Approximate values: calculated results with some random noise added.

Approximate r²SCAN | Mg in Co at 400 K | E_seg at the most stable site | -1.10 eV
Within the approximate HSE approximation, the (0/2+) CTL above the VBM for zinc incorporated on the tin sublattice complexed with nitrogen incorporated on the oxygen sublattice (Zn_Sn–N_O) in rutile SnO₂ takes the value about 1.88 eV.
The lowest energy found at a separation of 4.87 Å relative to the nearest-neighbor pair (charge state -1) for strontium incorporated on the hafnium sublattice complexed with fluorine incorporated on the oxygen sublattice (Sr_Hf–F_O) in monoclinic HfO₂, according to approximate r²SCAN, is about 0.7 eV.
The approximate r²SCAN with HSE06 band edges EF − Ev at the interface for trinickel silicide deposited on silicon(110), with interfacial P (remark: this method failed its lab check) is 0.6 eV.
The approximate r²SCAN+rVV10 with HSE06 band edges valence band discontinuity ΔEv (positive if higher in the bottom layer) for monolayer lead iodide stacked on monolayer tin monosulfide (remark: this method failed a lab check: barrier for holes) is 1.5 eV.
Method: approximate r²SCAN; property: unrelaxed work of adhesion; structure: W3Nb on amorphous SiO2 (remark: a learned potential made the glass); value: 2.47 J/m2.
Next is silicon incorporated on the zinc sublattice complexed with aluminum incorporated on the zinc sublattice (Si_Zn–Al_Zn) in wurtzite ZnO, where approximate r²SCAN puts the lowest energy found at a separation of 4.56 Å relative to the nearest-neighbor pair (charge state +3) at -0.6 eV.
The table lists the approximate HSE migration energy barrier along the [1 0 0] direction for interstitial zinc (Znᵢ) diffusion in ordered ferroelectric Hf₀.₅Zr₀.₅O₂ (doubly positive) as about 1.91 eV.
With approximate r²SCAN, the vacancy formation energy E_f for the zinc–vacancy pair moving on the tungsten sublattice in bcc W is about 3.5 eV.
In this work, the conduction band discontinuity ΔEc (positive if higher in the second layer) for a gallium nitride/In₀.₁₂₅Al₀.₆₈₇₅Ga₀.₁₈₇₅N heterostructure, pseudomorphic on GaN(0001) at the approximate HSE06+SOC level is about 0.2 eV.
Here the conduction band discontinuity ΔEc (positive if higher in the film) for the tetragonal neodymium oxychloride (001)/tetragonal CaGeN₂(001) interface (remark: 4f levels left out) is given by approximate r²SCAN+rVV10 with HSE06 band edges as about 0.2 eV.
We report the approximate r²SCAN lowest energy found at a separation of 4.38 Å relative to the nearest-neighbor pair (charge state -3) for a vacant titanium site complexed with fluorine incorporated on the oxygen sublattice (Va_Ti–F_O) in tetragonal TiSrO₃ (remark: sensitive to the host's soft mode; the perfect host can distort, which the reference lacks; F_O–v_Ti can rearrange into a lower defect) as 0.56 eV.
In the case of a-Ti₀.₅₀(Si,Ge)0.50/Si₀.₅Ge₀.₅ contact sample #3 with As_Ge at film site #3 (5 Ti + 2 Ge coordination), the segregation energy with respect to a bulk site from approximate HSE06+SOC is about -1.51 eV.
